Formula; Space group; System; Functional; Result
yttrium molybdate (Y2Mo3O12); Pbcn; (100) facet; an ML model of the study of adsorption in HSE06 (starting from r2SCAN's structures); OH adsorption energy (HSE06) 2.41 eV
Ni3Au2 (121) surface; P4/m; -; ML-RPBE; O adsorption energy (RPBE) 0.59 eV
BaPd3Cu2; P6/mmm; (10-10) surface; ML-r2SCAN; DFT-r2SCAN adsorption energy of atomic hydrogen -0.60 eV
SiSeS; P21/c; (100) surface; an ML model of the study of adsorption in HSE06+D4 (starting from r2SCAN's structures); ΔE_ads of H (HSE06-D4) 1.67 eV
Ca2MnGe (110) surface; Fm-3m; -; ML-RPBE; H adsorption energy (RPBE) -0.58 eV
VRuIr2 (101) surface; P4/mmm; -; an ML model of the study of adsorption in HSE06+D4 (starting from r2SCAN's structures); ΔE_ads of F (HSE06-D4) -1.28 eV
Ti3AuIn2 (113) surface; P4/mmm; -; ML-r2SCAN; E_ads of H2O (r2SCAN) -0.84 eV
Gd3Ni7B2; P63/mmc; (10-13) surface; ML-RPBE; H adsorption energy (RPBE) -0.83 eV
Hf15S19; P63/m; (10-10) surface; an ML model of the study of adsorption in HSE06+D4 (starting from r2SCAN's structures); ΔE_ads of H (HSE06-D4) -1.64 eV
ordered Ga0.75In0.25P (210) surface; P-43m; -; ML-RPBE; H adsorption energy (RPBE) 0.07 eV
SrHfV2O8 (13-2) surface; C2/m; -; ML-RPBE; energy of adsorption of CO (GGA-RPBE) -0.23 eV
Ti2Mn2Re2TcIr (110) surface; Fm-3m; -; ML-RPBE; energy of adsorption of CO (GGA-RPBE) -2.10 eV
K4LaCd4Ga3Te12 (011) surface; P21/c; -; an ML model of the study of adsorption in HSE06 (starting from r2SCAN+rVV10's structures); ΔE_H* (HSE06) 0.65 eV
Hf2Ni3 (011) surface; Cmcm; -; ML-RPBE; energy of adsorption of CO (GGA-RPBE) -1.86 eV
Sr4CoO6 (11-20) surface; R-3c; -; an ML model of the study of adsorption in HSE06 (starting from r2SCAN+rVV10's structures); ΔE_O* (HSE06) 2.42 eV
DySb; Fm-3m; (100) surface; ML-RPBE; O adsorption energy (RPBE) -0.17 eV